# Properties predicted by machine learning for materials that may not exist (not first-principles results)

Calculations on a neutral Vac_{Se} center in Bi3PSe6 [P2_1/m, no. 11] (Se-rich) with ML-r²SCAN+rVV10 yield an E_form of 0.96 eV.
Calculations on a neutral Vac_{N} center in Ti2CN4 [R-3m, no. 166] (N-rich) with ML-r2SCAN meta-GGA yield an E_form of 1.75 eV.
With ML-r²SCAN+rVV10 with HSE06 band edges, we obtain for the RuAl(110)/PbWO4(101) interface an electron Schottky barrier of 1.83 eV.
Calculations on the (100) surface of Li3NbS4 [I-43m] with ML-r²SCAN+rVV10 yield a surface energy per unit area of 0.46 J/m^2.